rhombohedral Sc2SiTe (No. 166) / ML-DFT-r2SCAN / Drude plasma frequency 2.42 eV
orthorhombic TaWCo (No. 70) / ML-DFT-r2SCAN / Drude plasma frequency 2.76 eV
rhombohedral CaIn2Sb2 (No. 166) / ML-DFT-r2SCAN / Drude plasma frequency 0.85 eV
Sc3PtSi3 (C2/m) / ML-DFT-r2SCAN / Drude plasma frequency 2.49 eV
orthorhombic VGa6Co3Ir3O26 (No. 65) / ML-r²SCAN+U / Drude plasma frequency 0.85 eV
rhombohedral Ag2GaBi (No. 166) / ML-DFT-r2SCAN / Drude plasma frequency 7.47 eV
tetragonal FeNi12Al3 (No. 123) / ML-DFT-r2SCAN / Drude plasma frequency 3.80 eV
trigonal MgTi3Co3Sn2Pd (No. 156) / ML-DFT-r2SCAN / Drude plasma frequency 1.69 eV
orthorhombic Zr2TiPd (No. 63) / ML-DFT-r2SCAN / Drude plasma frequency 2.34 eV
orthorhombic Y5Pd6Mn (No. 71) / ML-DFT-r2SCAN / Drude plasma frequency 4.30 eV
tetragonal Sc10Zn5Ag8Pd2Au2 (No. 123) / ML-DFT-r2SCAN / Drude plasma frequency 3.79 eV
hexagonal Na3AuGe5 (No. 189) / ML-DFT-r2SCAN / Drude plasma frequency 3.67 eV
Sc10Sb3As3 (P-62m) / ML-DFT-r2SCAN / Drude plasma frequency 2.34 eV
tetragonal Ca2MgIr4Zn3 (No. 99) / ML-DFT-r2SCAN / Drude plasma frequency 2.97 eV
Hf15Cu2Sn6Pd (P-6) / ML-DFT-r2SCAN / Drude plasma frequency 2.83 eV
MnCoRuGe (C2/c) / ML-DFT-r2SCAN / Drude plasma frequency 2.93 eV